Estimates for ideal, clean interfaces

surrogate r2SCAN+rVV10 predicts that tetragonal LaOF(100) deposited on cubic PbS(110) has a separation work of 0.9 J m⁻².

surrogate r2SCAN+rVV10 predicts that orthorhombic SrRuO₃(100) deposited on orthorhombic Pd₂B(010) has a separation work of 2.3 J m⁻².

surrogate r2SCAN+rVV10 predicts that cubic LaPd₃(111) deposited on WC-type ZrTe(101̄1) has a separation work of 2.4 J m⁻².

surrogate r2SCAN+rVV10 gives rhombohedral IrF₃(011̄2) deposited on tetragonal Ag₂BaGeS₄(110) a separation work of 1.6 J m⁻².

surrogate r2SCAN+rVV10 gives hexagonal Mg(0001) deposited on cubic SrTl(100) a separation work of 1.4 J m⁻².

surrogate r2SCAN+rVV10 gives hexagonal Tc(101̄1) deposited on cubic Si(100) (remark: this method failed a lab check: work of separation) a separation work of 3.6 J m⁻².

surrogate r2SCAN+rVV10 predicts that orthorhombic BaPd(111) deposited on cubic Si(100) (remark: this method failed a lab check: work of separation) has a separation work of 2.1 J m⁻².

surrogate r2SCAN+rVV10 predicts that cubic YZn(111) deposited on fcc Ag(111) has a separation work of 2.3 J m⁻².

surrogate r2SCAN+rVV10 gives Cmcm HfGe2(010) on R-3m NaN3(01-12) (remark: this method failed a lab check: work of separation) a separation work of 0.8 J m⁻².

surrogate r2SCAN+rVV10 predicts that Pm-3m PdCu3(111) on Fm-3m K2Pt(111) (remark: this method failed a lab check: work of separation) has a separation work of 1.4 J m⁻².

surrogate r2SCAN+rVV10 gives tetragonal Zr₃GeO₈(001) deposited on tetragonal Ag₂BaGeS₄(001) a separation work of 0.6 J m⁻².

surrogate r2SCAN+rVV10 predicts that TiSi₂(010) [Cmcm] deposited on orthorhombic BiVO₄(010) (remark: this method failed a lab check: work of separation) has a separation work of 2.1 J m⁻².

surrogate r2SCAN+rVV10 predicts that tetragonal PbTiO₃(210) deposited on rhombohedral RbTmS₂(101̄4) has a separation work of 1.3 J m⁻².

surrogate r2SCAN+rVV10 predicts that cubic RuAl(111) deposited on hexagonal Dy(101̄0) has a separation work of 4.1 J m⁻².

surrogate r2SCAN+rVV10 gives Fe(110) on C(0001) (graphite structure) (remark: this method failed its lab check) an ideal work of separation (W_sep) of 0.6 J m⁻².

surrogate r2SCAN+rVV10 gives hexagonal Hf₂S(0001) deposited on trigonal BaMg₂As₂(0001) (remark: this method failed a lab check: work of separation) a separation work of 1.7 J m⁻².

surrogate r2SCAN+rVV10 predicts that fcc Al(100) deposited on cubic K₂Se(110) (remark: this method failed a lab check: work of separation) has a separation work of 0.6 J m⁻².

surrogate r2SCAN+rVV10 predicts that trigonal Ta₂C(011̄1) deposited on tetragonal InPS₄(100) (remark: this method failed a lab check: work of separation) has a separation work of 2.4 J m⁻².

surrogate r2SCAN+rVV10 gives the Fe(110)–B-ended aluminium diboride-structured MgB₂(101̄4) interface (remark: this method has passed no lab check, and failed one on pairs that react) an ideal work of separation (W_sep) of 3.2 J m⁻².

surrogate r2SCAN+rVV10 gives P-3m1 Ta2C(01-11) on P63/mmc Sr(0001) a separation work of 1.8 J m⁻².

surrogate r2SCAN+rVV10 predicts that Fd-3m LaRh2(110) on F-43m BN(110) (remark: this method failed a lab check: work of separation) has a separation work of 1.8 J m⁻².

surrogate r2SCAN+rVV10 gives tetragonal HfH₂(101) deposited on B2 HoRh(110) a separation work of 2.3 J m⁻².

surrogate r2SCAN+rVV10 gives cubic PtAl(111) deposited on fcc Th(111) a separation work of 3.9 J m⁻².

surrogate r2SCAN+rVV10 predicts that WC-type MoP(101̄0) deposited on cubic Co₂MnSi(110) has a separation work of 3.2 J m⁻².